Mg15Sr2Dy2 (R-3m, no. 166), (01-15) face
functional: ML-r2SCAN+rVV10
surface energy σ: 0.89 J m-2

AgZr4Mg (P4/mmm, no. 123)
functional: ML-r²SCAN
heat of formation: -0.03 eV/atom

CuTbS2 (P21/c, no. 14)
functional: ML-r²SCAN
modulus of rigidity: 44.9 GPa

Al3Hf–a-HfO2 interface
functional: ML-r²SCAN
remark: a learned potential made the glass
work per unit area to separate the interface without relaxation: 2.07 J m-2

Cd4TeSe3 (Pmm2), Li on Cd's site
functional: ML-r2SCAN+rVV10 with HSE06 band edges
remark: further charges may be stable
acceptor ionization energy (0/-): 0.04 eV

Rh6ZnAl2Sc2Y (P-3m1, no. 164)
functional: ML-r²SCAN
modulus of rigidity: 71 GPa

RbAu3Se2 (P-3m1)
functional: ML-r2SCAN and r2SCAN+rVV10
static relative permittivity: 9.1

Rh2NbYSb2 (Pmn21, no. 31)
functional: ML-HSE
predicted E_gap: 1.10 eV